Machine-learning estimates for materials that may not exist (not first-principles results)

1. KGeAsTe$_{3}$ (P2$_{1}$/m): ML-DFT-r2SCAN r2SCAN high-frequency relative permittivity 14.8